These calculated values have been blurred a little, so none is exact.

Turning to zircon-type NbBO4(110) on hexagonal BeO(10-10), the approximate r2SCAN+rVV10 with HSE06 band edges valence band offset (NbBO4 relative to BeO) amounts to -1.5 eV.
The approximate HSE06 functional places the (1+/0) donor level below the conduction band for C incorporated on the Ga sublattice complexed with In incorporated on the Ga sublattice in wurtzite GaN (P63mc) at about 0.10 eV.
Property: peak energy of the highest guest-atom jump; system: diffusion of the Fe_La-V_La complex in La2O3 (P-3m1, hexagonal, 3- charge state, unpaired electrons: 5); approximate r2SCAN value: about 1.38 eV.
For the three-dimensional migration energy for interstitial Hf (Hf_i) diffusion in Ge (Fd-3m, diamond-cubic, 2+ charge state, unpaired electrons: 2), the approximate r2SCAN value is 1.15 eV.
Method: approximate r2SCAN+rVV10 with HSE06 band edges; property: valence band offset (ZrNCl relative to GaGeTe); structure: the GaGeTe/ZrNCl vdW heterojunction (remark: this method failed a lab check: barrier for holes); value: about -1.20 eV.
The approximate HSE06 (VASP, unrelaxed, spin orbit: False) value of the electron injection barrier shift for In substituting for Ge in the amorphous Ti0.50(Si,Ge)0.50 contact film on Si0.5Ge0.5 (site 15 with 5 Ti, 2 Ge and 2 Si neighbors, wide sample 4) is about -0.1 eV.
Entry for interstitial Mn (Mn_i) diffusion in SrTiO3 (I4/mcm, tetragonal, 3+ charge state, unpaired electrons: 4): approximate HSE06 three-dimensional migration energy = about 1.77 eV.
Based on approximate HSE06+SOC, the valence band offset (In0.1875Al0.0625Ga0.75N relative to GaN) for In0.1875Al0.0625Ga0.75N/GaN, coherently strained to (0001)-oriented GaN (remark: this method failed a lab check: barrier for holes) is estimated at 0.14 eV.
When CaZrO3/AgNbO3, coherently strained to (001)-oriented KTaO3 (remark: this method failed a lab check: barrier for electrons) is treated with approximate dielectric-dependent hybrid+SOC, the conduction band offset (AgNbO3 relative to CaZrO3) is about -3.11 eV.
The approximate r2SCAN value of the binding energy for (B_Ga-Be_Ga)^1- formed from B_Ga^0 + Be_Ga^1- (positive means attraction) for B incorporated on the Ga sublattice complexed with Be incorporated on the Ga sublattice in zinc-blende GaAs (F-43m) is 0.04 eV.
Q: What is the approximate PBE0 binding energy for (Ca_Zr-Mg_Zr)^2- formed from Ca_Zr^2- + Mg_Zr^0 (positive means attraction) for Ca incorporated on the Zr sublattice complexed with Mg incorporated on the Zr sublattice in baddeleyite (ZrO2) (remark: the host may rearrange around Ca_Zr–Mg_Zr(-2))? A: about 0.89 eV.
Here the (1-/2-) double acceptor level above the valence band for C incorporated on the O sublattice complexed with Fe incorporated on the Ga sublattice in β-Ga2O3 (C2/m) is given by approximate HSE06 as about 3.9 eV.
Approximate r2SCAN+rVV10 with HSE06 band edges | cubic MgAl2O4(111) on orthorhombic SrCO3(001) | valence band offset (MgAl2O4 relative to SrCO3) | 1.09 eV
